Machine-learning estimates, not calculations

Crystal, Method, Remark, Work of separation [J/m²]
ZnCr2O4(100) with a KZnF3(100) overlayer, ML-r2SCAN+rVV10, -, 1.89
Ir(111)/corundum-structured Al2O3(11−20) interface, ML-r2SCAN+rVV10, this method failed a lab check: a work of adhesion's change between two substrates, 1.29
P63/mmc WSe2(0001) on Fm-3m NaCl(110), ML-r2SCAN+rVV10, -, 0.24
Na(110)/α-silicon nitride-structured Si3N4(10−10) interface, ML-r2SCAN+rVV10, this method failed its lab check, 1.55